## triclinic BaGeO2 (0 1 0) (P-1), from the bulk band edges
ML-HSE results
ionization energy: 3.5 eV